| Crystal | Symmetry | System | Functional | Remark | Result |
|---|---|---|---|---|---|
| Nb5B6 (010) (Cmmm) on top of BN (0001) (P6_3/mmc) | - | - | ML-r²SCAN+rVV10 | this method failed a lab check | work of separation 0.81 J/m² |
| YScMg2 | #123 | (110) surface plane | ML-DFT (r2SCAN) | - | surface energy 1.07 J/m2 |
| Zr (0001) bonded to SnO2 (101) | - | - | ML-r²SCAN+rVV10 with HSE06 band edges | - | electron barrier -0.23 eV |
| Li4Ca2ThAs4 | #71 | - | ML-r²SCANh | - | electronic permittivity 8.9 |
| Ti3Cd2N | #150 | - | ML-DFT (r2SCAN) | - | shear modulus 65 GPa |
| Li2CuAs | #216 | - | ML-hybrid DFT (HSE06) | - | predicted band gap 1.10 eV |
| In0.25Ga0.75As0.25Sb0.75/In0.4375Al0.25Ga0.3125As0.1875Sb0.8125 interface grown on GaSb(001) | - | - | ML-HSE06+SOC | this method failed a lab check | hole barrier from the first layer into the second 0.03 eV |
| TmRu2B2 | I4/mmm | (116) surface | ML-DFT (r2SCAN) | - | work function 3.93 eV |